Surrogate-model predictions

- HfO2 (Pca21), La on Hf's site next to S on O's site: surrogate DFT-HSE06 (remark: shallow levels aren't counted) transition level below conduction band (+5/+3) 4.94 eV